Estimates, from a fitted model

Columns: ML-estimated thermal conductivity κ [W/(cm K)]; ML-estimated ΔH_f [eV/atom]
SrFPbErSe3: 0.0089 -2.06
Y3ScO6: 0.084 -3.96
Zn2SiAg2S5: 0.0067 -0.71
Rb7Ba3Pr3Te2Se9: 0.0076 -1.82
KNaZn2F6: 0.0320 -2.84
TiCoBi: 0.136 -0.36
ZrNiSn0.7Si0.3: 0.069 -0.79
ErCrSe3 (Pnma): 0.0147 -1.40
Ba6SCs5: 0.0258 -0.38
Sc3SiO2: 0.201 -2.50
NdZnTi4SeO8: 0.0203 -2.98
BaHgTe2: 0.00486 -1.09
AsPtSe3: 0.0258 -0.31
ZnAgSb: 0.189 -0.07
KAg2I3 (Pnma): 0.00181 -0.76
HoSbRh (F-43m): 0.100 -1.04